Estimates for ideal, clean interfaces

[ML-estimated r2SCAN+rVV10] cubic ZrC(100) covered by orthorhombic HfSi(210): work of separation = 2.12 J/m²